Estimated by a model fitted to DFT

α-quartz SiO2, K_Si substitution paired with sulfur in place of one oxygen atom by estimated HSE06 -> pair binding energy (K_Si(-1) + S_O(0) → K_Si–S_O(-1)) 3.96 eV
BN (F-43m), -4 state of the Sr_B-V_B pair, zinc-blende by surrogate r2SCAN -> activation energy for migration 3.74 eV